C₁₅H₁₆ClN₃O₄ [P-1] was studied in ML-r²SCAN+rVV10, where its density of states effective mass of holes equals 9.3 m₀. Ca1 Mg2 O4 [Cmcm] was studied in ML-r²SCAN+U shifted to the HSE06 gap, where its photon energy hν at the 10 per micron onset of direct absorption equals 5.95 eV. Within ML-r²SCAN+rVV10, cubic HfN(100)/orthorhombic BiTi₈O₇(010) is found to have a contact potential difference of -1.15 eV. Ru1 Ti2 [I4/mmm] was studied in ML-r2SCAN, where its Re εr at 633 nm wavelength equals 11.7.